Surrogate-model predictions

Within estimated r²SCAN+rVV10, cubic Ta3Al2C(100) grown on hexagonal YB2(10-11) is found to have an ideal work of separation of 4.1 J/m2.